- B6AsP5 [No. 5]: ML-r2SCAN low-frequency dielectric constant 9.2
- amorphous AlO1.09N0.27: ML-HSE06 (remark: a learned potential made the glass) predicted band gap including tail states 4.11 eV
- BePtTeO6 [P-31c], (0001) surface: ML-r2SCAN IP 7.84 eV
- FrNaCdSe2 [I-4m2], (114) surface: ML-r2SCAN IP 4.26 eV
- CaBi8O4F4·4H2O [No. 2]: ML-r2SCAN+U+rVV10 conduction-band effective mass 0.87 mₑ
- amorphous Ta2O5-Nb2O5-La2O3 (molar ratio 46:32:22): ML-r2SCAN with HSE06's shift (remark: a learned potential made the glass; this method failed a lab check) predicted Eg (Tauc) 4.51 eV
- Ga2Te2S [No. 44]: ML-r2SCAN+rVV10 E_f -0.50 eV atom⁻¹
- OsRbBr6 [No. 166], neutral osmium-site vacancy, in the osmium-rich limit: ML-r2SCAN+rVV10 E_form 4.05 eV
- TaCa3NaO6 [No. 167]: ML-GW (G0W0 from r2SCAN) predicted Eg 6.39 eV
- amorphous HfO2-TiO2-ZrO2 (24 mol% TiO2 and 6 mol% ZrO2, balance HfO2): ML-r2SCAN (remark: a learned potential made the glass) static dielectric constant 21.5
- ZnRb2H4 [No. 62], indium substitutional on zinc: ML-HSE06 (remark: further charges may be stable) trap level Et − Ev (0/+) 3.84 eV
- NdBi3Se6 [P21/m], (20-1) surface: ML-r2SCAN+rVV10 surface energy σ 0.41 J/m²